Estimates, from a fitted model

For each compound: ML-estimated highest zone-centre phonon frequency [cm-1]; ML-estimated Debye temperature [kelvin]; ML-estimated bulk modulus B [GPa]; ML-estimated formation enthalpy [eV/atom]; ML-estimated atomic volume [Å³]
HoCuC₂ = 1300, 432, 136, -0.27, 12.84
PrCr₃N₄O₁₂ = 1300, 396, 61, -1.43, 12.00
Co3CaO4 = 560, 463, 138, -1.76, 10.77
KIF₂ = 390, 170, 18.7, -1.95, 22.5
LiBrCl₆ = 490, 163, 8.9, -0.59, 26.1
Sr0.0279Ir0.9021Se2 = 260, 243, 118, -0.42, 19.44
Ba3ScRhO6 = 600, 364, 117, -2.84, 15.38
LiCu₂Sb₂ = 270, 241, 62, -0.21, 19.51
SrSnP2O7 (P21/c) = 1200, 357, 48.6, -2.59, 14.22
AgBrF₆ = 600, 171, 17.0, -0.96, 15.80
Er₂GaC = 480, 308, 92, -0.63, 19.89
Gd₂B₄S₉ = 810, 332, 62, -1.16, 18.24
Eu₂Ga₄O₉ = 770, 471, 160, -2.69, 12.00
LuBi(PO₄)₂ = 1100, 383, 93, -2.63, 12.94
K₁₈Mg₃P₂ZnO₁₆ = 770, 325, 40.4, -2.03, 18.54
NiCdPd = 230, 265, 137, -0.19, 14.85